In place of calculations or measurements, all entries below give a machine-learned model's estimate of what the named method would yield. Some random noise has been added.

Based on ML-predicted HSE06, the neutral-state binding energy for the first-neighbour pair formed by a single vanadium atom replacing Si and N at an interstitial site in silicon is estimated at 2.6 eV.
The entry for substitutional F on the Si site and an interstitial N atom in adjacent positions in the SiGe lattice records the ML-predicted HSE06 neutral binding energy (referenced to the two isolated neutral defects, positive if pairing is favoured) as about 2.3 eV.
For reference, the ML-predicted HSE06 pair binding energy (neutral charge states, negative if unbound) for a substitutional Mo atom as a nearest neighbour of Ge substituting for Si in Si is about 0.2 eV.
Turning to an extra Zn atom between lattice sites directly beside interstitial Nb in Ge, the ML-predicted HSE06 neutral-pair binding energy amounts to 1.35 eV.
We report the ML-predicted HSE06 total association energy (energy released when the vacancy and all dopants come together, all species neutral) for a single Se3V defect in silicon as about 8.26 eV.
Within the ML-predicted HSE06 approximation, the pair binding energy (neutral charge states, negative if unbound) for the nearest-neighbour pair of an extra N atom between lattice sites and a single H atom replacing Ge in germanium takes the value 2.6 eV.
Estimated neutral-pair binding energy (positive when the pair is more stable than its separate neutral parts) for Al substituting for Si adjacent to a single O interstitial in Si (Fd-3m) (ML-predicted HSE06): about 0.43 eV.
Note that the ML-predicted HSE06 total complex binding energy (summed formation energies of the neutral constituents minus that of the neutral cluster) for the SP3V cluster in Ge is 6.7 eV.
With exchange and correlation described by ML-predicted HSE06, the pairing energy (isolated neutral defects minus neutral pair, positive if bound) for the nearest-neighbour pair of the Li interstitial and interstitial Ta in SiGe (F-43m) is 0.71 eV.
For germanium with substitutional Sr sitting right next to one Hf atom in place of a host Ge atom, the complex binding energy (sum of the two neutral formation energies minus that of the neutral pair) expected from ML-predicted HSE06 is 2.1 eV.
The trapping energy (energy released when the neutral cluster binds one more neutral interstitial) obtained with ML-predicted HSE06 for the defect in germanium made by adding an interstitial O atom to a vacant site bordered by one Sn in substitutional positions is 1.6 eV.
For the defect in silicon made by adding the Ni interstitial to the BiV cluster, the interstitial trapping energy (energy before capture minus energy after, neutral charge states throughout) at the ML-predicted HSE06 level of theory is 2.7 eV.
